Predictions of a model fitted to DFT for known or invented materials:

When ordered MgGa0.2In0.8 [P4/mmm, no. 123] is calculated with ML-DFT (r2SCAN), the formation enthalpy is -0.12 eV/atom.
We ran ML-DFT (r2SCAN) on a neutral Ag vacancy in SrPt2Ag10 [Fmmm] (Ag-rich) and found that its defect formation energy is 0.70 eV.